Surrogate-model predictions

At the estimated r2SCAN+rVV10 level, a Pd(111)/fcc Co(100) stack shows a W_sep of 4.14 J/m².

According to estimated r2SCAN+rVV10, a Cu₃Sn(001)/Nb₃Au(100) stack has a W_sep of 3.02 J/m².

According to estimated r2SCAN+rVV10, a TiSi₂(010) (Cmcm)/Ta₂Se(001) stack has a W_sep of 1.16 J/m².

At the estimated r2SCAN+rVV10 level, a LaSn₃(100)/NiGe(011) stack shows a W_sep of 1.87 J/m².

At the estimated r2SCAN+rVV10 level, a Sn(110)/NaInSe₂(011̄2) stack (remark: this method failed a lab check: work of separation) shows a W_sep of 0.5 J/m².

According to estimated r2SCAN+rVV10, an AlSb(110)/Cu₂SiSe₃(010) stack has a W_sep of 0.67 J/m².

At the estimated r2SCAN+rVV10 level, a CuGaSe₂(110)/KTaO₃(110) stack shows a W_sep of 0.96 J/m².

At the estimated r2SCAN+rVV10 level, a Sn(110)/Cu₃Au(110) stack shows a W_sep of 2.09 J/m².